ML estimates (not calculations).

We ran ML-r2SCAN on the (010) surface of Ca3Nb4O12F2 (C2/c) and found that its surface energy is 0.81 J/m2.

When BeCs6GeSb4(101) surface (P2_1/m, monoclinic) is calculated with ML-r2SCAN, the surface energy is 0.17 J/m2.

We ran ML-r2SCAN on Rh3Hg4Cu2Hf6(010) surface (C2/m, monoclinic) and found that its surface energy is 1.41 J/m2.

We ran ML-r2SCAN on Ga2AlMgTi4(100) surface (P4/mmm, tetragonal) and found that its surface energy is 1.62 J/m2.

When AsNb6Te3Se5(21-30) surface (P-6, hexagonal) is calculated with ML-r2SCAN, the surface energy is 0.77 J/m2.

When AgCs2ClF8(110) surface (Immm, orthorhombic) is calculated with ML-r2SCAN, the surface energy is 0.13 J/m2.

When Sr7Ti4P14Pd16Rh3(113) surface (P4/mmm, tetragonal) is calculated with ML-r2SCAN+rVV10, the surface energy is 1.31 J/m2.

We ran ML-r2SCAN+rVV10 on AuLaSb2(201) surface (P4/nmm, tetragonal) and found that its surface energy is 0.93 J/m2.

We ran ML-r2SCAN on Ni4Mg5La9(100) surface (P4/mmm, tetragonal) and found that its surface energy is 0.84 J/m2.

We ran ML-r2SCAN on Ir3Ni6Fe4Mn(331) surface (F-43m, cubic) and found that its surface energy is 2.46 J/m2.

When the (0001) surface of Ba3S (R-3) is calculated with ML-r2SCAN+D4, the surface energy is 0.34 J/m2.

When Pd2PaLiAs2(01-11) surface (P-3m1, trigonal) is calculated with ML-r2SCAN, the surface energy is 0.93 J/m2.